ML-HSE06 gives the F self-interstitial in FeZnF₅ in C2/c (remark: further charges may be stable) a (+1/0) donor level above the valence band of 0.71 eV.
ML-r²SCAN with HSE06 band edges gives As on Sb's site in SbAs3 in R3 (remark: further charges may be stable) a (+1/0) donor level above the valence band of 0.01 eV.
ML-r²SCAN+rVV10 with HSE06 band edges predicts that H at an interstitial site in Au₂SbAsTe₂ in Cc (remark: further charges may be stable) has a (+1/0) donor level above the valence band of 0.45 eV.
ML-HSE06 gives a vacancy on the Se sublattice in AgCaSeF in P4/nmm (remark: further charges may be stable) a (+1/0) donor level above the valence band of 0.69 eV.